Ca₆NTe₅ [C2/m]
functional: ML-r²SCAN+rVV10
unscreened plasma frequency: 1.29 eV

SnF₄(001) [I4/mmm]
functional: ML-r²SCAN+rVV10
surface energy: 0.27 J/m^2

amorphous As70Y19Al11 oxynitride with 36% N
functional: an ML model of a learned potential
mass density ρ_m: 4.38 g cm⁻³

Ba₄SeS₃ [Cmmm], at 300 K
functional: ML-r²SCAN+rVV10
lattice thermal conductivity κ_pure of isotopically pure material: 5.0 W/m·K

Ga₂SiC₃ [C2/m]
functional: ML-r2SCAN
heat of formation: 0.12 eV per atom

osmium(101̄0)/ML platinum ditelluride
functional: ML-r²SCAN+rVV10
unrelaxed work of separation W_sep: 2.29 J/m^2

Na3SF2 [Immm]
functional: ML-r2SCAN
estimated electronic band gap: 2.14 eV

amorphous Hf81Zr9Si10
functional: ML-r2SCAN
remark: a learned potential made the glass
material density: 12.53 g cm⁻³